These calculated values have been blurred a little, so none is exact.

For the binding energy (positive if they attract) (between neutral defects) of the Si-Al pair (SiZr–AlZr) in monoclinic zirconium(IV) oxide (P21/c, #14), approximate hybrid DFT (HSE06) yields about 1.08 eV.
The approximate hybrid DFT (HSE06) functional places the binding energy (positive if they attract) (between neutral defects) for the Zn-Zn pair (ZnGa–ZnGa) in gallium monophosphide at 0.34 eV.
In approximate hybrid DFT (HSE06), the binding energy (positive if they attract) (between neutral defects) associated with Hf on La's site next to a vacancy of La in hexagonal La2O3 (P-3m1) (remark: a level of Hf_La(0) may be missing; the host may rearrange around v_La(0)) is 4.11 eV.
Applied to the As-As pair (AsGe–AsGe) in argutite (germanium(IV) oxide), approximate hybrid DFT (HSE06) gives the binding energy (positive if they attract) (between neutral defects) as 1.18 eV.
In the case of the vacancy-Y pair (VO–YZr) in monoclinic zirconium(IV) oxide (P21/c, #14), the binding energy (positive if they attract) (between neutral defects) from approximate hybrid DFT (HSE06) is 3.91 eV.
With approximate hybrid DFT (HSE06), the binding energy (positive if they attract) (between neutral defects) for the Si-S pair (Si_i–S_Si) in elemental silicon (remark: S_Si–Si_i(0) has rearranged away from the named sites) is about 3.93 eV.
With exchange and correlation described by approximate hybrid DFT (HSE06), the binding energy (positive if they attract) (between neutral defects) for the Ti-Ga pair (TiZr–GaZr) in monoclinic zirconium(IV) oxide is 0.0 eV.
The approximate hybrid DFT (HSE06) number for the binding energy (positive if they attract) (between neutral defects) of the K-Mg pair (K_i–Mg_Si) in low quartz (silicon(IV) oxide) (remark: the host may rearrange around Mg_Si(0)) is 7.10 eV.
Turning to the Bi-Bi pair (BiGe–BiGe) in germanium, the approximate hybrid DFT (HSE06) binding energy (positive if they attract) (between neutral defects) amounts to about 0.62 eV.
The predicted binding energy (positive if they attract) (between neutral defects) for F on O's site next to a vacancy of Hf in monoclinic HfO2 (P21/c) (remark: the host may rearrange around F_O–v_Hf(0); the host may rearrange around v_Hf(0)), using approximate hybrid DFT (HSE06), is about 5.03 eV.
